Calculated results with some random noise added

ordered Hf0.5Zr0.5O2 [Pc, No. 7], La(Zr)–Y(Hf), ordered alloy structure | approximate hybrid DFT (HSE06) (remark: the host may rearrange around La_Zr–Y_Hf(+2); the host may rearrange around La_Zr(+2); the host may rearrange around Y_Hf(+1)) | complex binding energy (Fermi level at the host's own trapped hole's level, isolated defects minus complex): 0.46 eV
alpha-gallium nitride, Ge(Ga)–V(N) | approximate hybrid DFT (HSE06) | (+/2+) charge transition level above the VBM: 2.18 eV
wurtzite aluminum nitride [P6_3mc, No. 186], Al-vacancy-assisted migration of Al-site B, 3- charge state | approximate DFT (r2SCAN) | migration barrier within the (0 0 1) plane: 1.93 eV
alpha-aluminum oxide [R-3c, No. 167], V(O)–H(i) | approximate hybrid DFT (HSE06) | complex binding energy ((V(O)–H(i))[3+] formed from V(O)[2+] + H(i)[+], isolated defects minus complex): 0.14 eV
diamond-cubic silicon [Fd-3m, No. 227], diffusion of interstitial Ta, neutral charge state, unpaired electrons: 1 | approximate DFT (r2SCAN) (remark: If the spin changes on the way, to 3 unpaired electrons, the barrier in r2SCAN could be as low as 2.43 eV; If the spin changes on the way, to 3 unpaired electrons, the barrier in HSE06 could be as low as 2.36 eV) | migration barrier in all three dimensions: 2.1 eV
rutile titanium dioxide [P4_2/mnm, No. 136], H(i)–H(i) | approximate hybrid DFT (HSE06) (remark: sensitive to the host's soft mode) | (0/2+) charge transition level above the VBM: 3.73 eV
monoclinic hafnia [P2_1/c, No. 14], Sn(Hf)–Y(Hf) | approximate hybrid DFT (HSE06) | (−/0) charge transition level above the VBM: 0.77 eV
boron nitride [F-43m, No. 216], C(B)–O(N) | approximate hybrid DFT (HSE06) (remark: C_B–O_N(-3) has rearranged away from the named sites; some electrons of C_B–O_N(-3) may be the host's own) | complex binding energy ((C(B)–O(N))[3−] formed from C(B)[−] + O(N)[−] + e⁻, isolated defects minus complex): 2.16 eV
bulk 2H-tungsten disulfide [P6_3/mmc, No. 194], diffusion of interstitial Cl, 1- charge state | approximate hybrid DFT (HSE06) (remark: r2SCAN's barrier changed by -0.32 eV from the smaller supercell to the larger, so it may not be converged in the cell's size) | migration barrier within the (0 0 1) plane: 2.04 eV
wurtzite zinc oxide [P6_3mc, No. 186], diffusion of interstitial vanadium, 2+ charge state, unpaired electrons: 3 | approximate hybrid DFT (HSE06) (remark: In r2SCAN a form with the displaced host atom further from the guest, or the host further rearranged, lies up to 0.2 eV below the lowest compact form; At the lowest form or the saddle a carrier is only weakly bound, and spreads over much of the supercell) | migration barrier within the (0 0 1) plane: 0.79 eV
4H-silicon carbide, As(Si)–V(Si) | approximate hybrid DFT (HSE06) (remark: As_Si–v_Si(0) can rearrange into a lower defect; As_Si–v_Si can rearrange into a lower defect; v_Si can rearrange into a lower defect) | complex binding energy (Fermi level in the middle of the gap, isolated defects minus complex): 0.3 eV
zinc-blende GaP [F-43m], Si on Ga's site next to a vacancy of Ga | approximate hybrid DFT (HSE06) (remark: Si_Ga–v_Ga can rearrange into a lower defect) | (2−/−) charge transition level above the VBM: 0.94 eV
zincblende gallium arsenide [F-43m, No. 216], diffusion of interstitial Sn, 2+ charge state | approximate DFT (r2SCAN) | migration barrier in all three dimensions: 1.16 eV
rhombohedral perovskite LAO, Ca(La)–N(O) | approximate hybrid DFT (HSE06) (remark: the host may rearrange around Ca_La–N_O(+1)) | (+/2+) charge transition level above the VBM: 1.96 eV
2H-MoS2 [P63/mmc], Ta on Mo's site next to a vacancy of S | approximate hybrid DFT (HSE06) | complex binding energy (neutral defects, isolated defects minus complex): 0.14 eV
zincblende indium phosphide [F-43m, No. 216], diffusion of interstitial Mg, 2+ charge state | approximate DFT (r2SCAN) | migration barrier in all three dimensions: 1 eV
rhombohedral yttrium oxyfluoride [R-3m, No. 166], diffusion of interstitial H, 1+ charge state | approximate hybrid DFT (HSE06) | migration barrier within the (0 0 1) plane: 0.31 eV
quartz-type germania, Si(Ge)–V(Ge) | approximate hybrid DFT (HSE06) (remark: Si_Ge–v_Ge(-4) may not be converged; Si_Ge–v_Ge can rearrange into a lower defect; v_Ge(-4) may not be converged; v_Ge can rearrange into a lower defect) | complex binding energy ((Si(Ge)–V(Ge))[4−] formed from Si(Ge)[0] + V(Ge)[4−], isolated defects minus complex): 0.16 eV
Si2N2O [Cmc21], Cl migration by the interstitial mechanism, orthorhombic, charge -1 | approximate DFT (r2SCAN) | migration barrier Em in the [0 0 1] direction: 0.76 eV
Co [P63/mmc], Nb migration by the vacancy mechanism, hcp, on Co's site, paired with a vacancy of Co | approximate DFT (r2SCAN) | migration barrier in all three dimensions: 0.76 eV
cubic Y2O3 [Ia-3], N on O's site next to a vacancy of Y | approximate hybrid DFT (HSE06) (remark: N_O–v_Y(-4) may not be converged) | complex binding energy ((N(O)–V(Y))[4−] formed from N(O)[−] + V(Y)[3−], isolated defects minus complex): -0.8 eV
bixbyite scandia, V(O) | approximate hybrid DFT (HSE06) | (0/+) charge transition level above the VBM: 4.3 eV
monoclinic gallium(III) oxide, Ge(Ga)–V(Ga) | approximate hybrid DFT (HSE06) (remark: the host may rearrange around Ge_Ga–v_Ga(+1); v_Ga can rearrange into a lower defect) | complex binding energy ((Ge(Ga)–V(Ga))[+] formed from Ge(Ga)[+] + V(Ga)[0], isolated defects minus complex): 0.03 eV
diamond-cubic carbon [Fd-3m, No. 227], diffusion of interstitial Ga, 1+ charge state | approximate DFT (r2SCAN) | migration barrier Em in the [0 1 1] direction: 3.93 eV